ML estimates for possibly hypothetical materials.

ML-r²SCAN run on orthorhombic ordered NaZn0.6Cd0.4GaS3 (space group Pmm2, No. 25) finished: electronic permittivity = 4.61
ML-r²SCAN run on SrLaMgTaO6 (space group Pc) finished: electronic permittivity by r2SCAN = 4.17
ML-r²SCAN run on Ra4Mg2Hf5TiO18 (space group P21/c) finished: electronic permittivity by r2SCAN = 4.37
ML-r²SCAN run on monoclinic LaMg6ScN6 (space group Pc, No. 7) finished: electronic permittivity = 5.86
ML-HSE06, on the structure from r2SCAN run on monoclinic Gd2W4O15 (space group P2_1/c, No. 14) finished: electronic permittivity = 3.10
ML-r²SCAN run on tetragonal C5H8NO3PS (space group I-4, No. 82) finished: electronic permittivity = 2.72
ML-HSE run on tetragonal ordered Na0.5Li1.5O (space group P4/nmm, No. 129) finished: electronic permittivity = 2.64
ML-HSE run on Sr(OH)Br·4H2O (space group P-1) finished: electronic permittivity = 2.45
ML-r2SCANh run on Ca16Ge15SiO48 (space group P-1) finished: electronic permittivity = 3.81
ML-HSE run on orthorhombic AgPdNbO4 (space group Pca2_1, No. 29) finished: electronic permittivity = 5.88
ML-r²SCAN run on BaNiO3 (space group P63cm) finished: electronic permittivity by r2SCAN = 5.59
ML-HSE run on monoclinic Ti3V6CrS2O30 (space group Cc, No. 9) finished: electronic permittivity = 3.93
ML-r²SCAN run on LaWO4Cl (space group C2/m) finished: electronic permittivity = 3.28
ML-r²SCAN run on tetragonal CuBiO2Cl (space group I4mm, No. 107) finished: electronic permittivity by r2SCAN = 5.83
ML-r2SCANh run on orthorhombic BeInP4 (space group P2_12_12_1, No. 19) finished: electronic permittivity = 9.5
ML-r2SCAN and HSE06 run on monoclinic K8GeTe3AuO16 (space group P2_1/m, No. 11) finished: electronic permittivity = 2.99
ML-HSE run on CdS2 (space group P-421m) finished: electronic permittivity = 5.68
ML-HSE run on monoclinic C13H9N3O (space group Cc, No. 9) finished: electronic permittivity = 3.14
ML-r2SCAN and r2SCAN+rVV10 run on tetragonal ZnH2Cl2 (space group P4_2/mmc, No. 131) finished: electronic permittivity = 2.60
ML-r²SCAN run on monoclinic Y2ZrO5 (space group C2/c, No. 15) finished: electronic permittivity by r2SCAN = 4.14
ML-r2SCAN+U and HSE06 run on monoclinic NiAs2O6·4H2O (space group C2/c, No. 15) finished: electronic permittivity = 2.65
ML-r2SCAN and r2SCAN+rVV10 run on rhombohedral K29Na2Be7P15 (space group R3m, No. 160) finished: electronic permittivity = 4.40
ML-HSE run on orthorhombic MnGaGeO5 (space group Pna2_1, No. 33) finished: electronic permittivity = 3.59
ML-HSE run on monoclinic YAlTe2Cl2 (space group P2/c, No. 13) finished: electronic permittivity = 4.50